glassy indium hafnium aluminum oxide (In0.77Hf0.13Al0.1O1.565)
functional: ML-r2SCAN+rVV10
remark: a learned potential made the glass
formation energy relative to the pure elements: -2.21 eV atom⁻¹

(100)-oriented O5 Rb1 W2 surface in Pnma
functional: ML-r2SCAN+rVV10
specific surface energy: 0.41 J m⁻²

Co2 Nb1 Pu1 in R-3m
functional: ML-r2SCAN
plasma frequency: 2.21 eV

glassy zinc tin silicon oxide (Sn/(Zn+Sn+Si) = 0.23, Si/(Zn+Sn+Si) = 0.2)
functional: ML-r2SCAN
remark: a learned potential made the glass
low-frequency dielectric constant: 11.5

glassy Te-Se-Sb (29 at.% Se and 13 at.% Sb, balance Te)
functional: ML-r2SCAN+rVV10
remark: a learned potential made the glass
elastic modulus (E): 19.0 GPa

BaSe(100)/TiAlN2(001) [rock salt (100)]
functional: ML-r2SCAN+rVV10
remark: this method failed a lab check
ideal work of separation: 0.80 J m⁻²

glassy Si0.8B0.143C0.057:H (30 at.% H, 2.150 g/cc)
functional: ML-r2SCAN+rVV10
remark: a learned potential made the glass
formation energy relative to the pure elements: 0.20 eV atom⁻¹

Co3P2Ir3 in Cmcm
functional: ML-r2SCAN
incompressibility: 243 GPa

Ca1 Cu1 S2 Se1 Y1 in Cmcm
functional: ML-r2SCAN
formation enthalpy: -1.83 eV atom⁻¹

AgBrCl2 in R-3m
functional: ML-r2SCAN+rVV10
formation enthalpy: -0.40 eV atom⁻¹

BaIn2Se4 in Fddd, Rb on Ba's site, in the growth that favours it most
functional: ML-r2SCAN+rVV10 with HSE06 band edges
remark: further charges may be stable
defect formation energy E^f for a mid-gap Fermi level: 0.21 eV

F1 Gd1 O4 Se1 in Pnma
functional: ML-HSE06
predicted band gap: 6.36 eV

InAs0.5625P0.4375/AlAs on InP(110)
functional: ML-HSE06 + SOC
remark: this method failed a lab check
VBO (InAs0.5625P0.4375 relative to AlAs): 0.34 eV

glassy HfMgBaON (28.2 at.% Hf, 12.4 at.% Mg, 2.1 at.% Ba, 29.8 at.% O and 27.5 at.% N)
functional: ML-r2SCAN
remark: a learned potential made the glass
low-frequency dielectric constant: 20.1

MgI2(0001) on a Dy2O2Te(101) substrate
functional: ML-r2SCAN+rVV10 with HSE06 band edges
remark: 4f levels left out
VBO (MgI2 relative to Dy2O2Te): -3.56 eV

Ag3 Ca4 Si1 in R-3m
functional: ML-r2SCAN
incompressibility: 44.0 GPa